{"compound": "trigonal OPdSrZn", "space_group": "P3m1", "method": "ML-r²SCAN+rVV10", "N(EF) with SOC [per eV per atom]": 0.198}
{"compound": "Li2Te", "space_group": "Fm-3m", "method": "ML-r2SCAN", "vibrational free energy at 50 K [meV/atom]": 39.7}
{"compound": "Hf3MnCl12F4", "space_group": "Pmc21", "system": "at 300 K", "method": "ML-r²SCAN+U+rVV10", "lattice heat conductivity [W/(m K)]": 0.94}
{"compound": "Fd-3m LaNi2(110) on Pbam Ca2SnO4(101)", "method": "ML-r²SCAN+rVV10", "shortest film–substrate distance [angstrom]": 2.00}